ML-r2SCAN and r2SCAN+rVV10 gives As3NSr6 (#44) an optical dielectric constant of 7.07.